- junction between GaAs1−xPx (x = 0.4375) and AlAs1−xPx (x = 0.5) on a (001) AlAs0.3125P0.6875 substrate: ML-HSE06+SOC (remark: this method failed a lab check) CBM of the second layer relative to the first layer -0.53 eV
- non-crystalline Al0.55Ti0.25La0.2O1.625: ML-r2SCAN+rVV10 (remark: a learned potential made the glass) tensile modulus 117 GPa
- trigonal Ca3NiAl2O9 (space group P321, #150): ML-r2SCAN+U modulus of elasticity in shear 68 GPa
- monoclinic La4AlAu (space group C2/m, #12): ML-r2SCAN Drude plasma frequency 3.01 eV
- orthorhombic Y2S3 (space group Fddd, #70), migration of the sulfur vacancy, ion charge: -2, path: the easiest: ML-HSE06 on a learned potential's paths Em 1.59 eV
- Ge4Se3S (space group P-1), Sb on Se's site, in the growth that favours it most: ML-r2SCAN+rVV10 with HSE06 band edges (remark: further charges may be stable) defect formation energy with EF halfway between the VBM and CBM 0.88 eV
- monoclinic Na5ReO6 (space group C2/m, #12), interstitial sodium (Na_i), in the growth environment that most promotes this defect: ML-r2SCAN with HSE06 band edges (remark: further charges may be stable) defect formation energy with EF halfway between the VBM and CBM -0.23 eV
- non-crystalline Al0.94Sc0.06O1.5: ML-r2SCAN (remark: a learned potential made the glass) static relative permittivity εr 9.1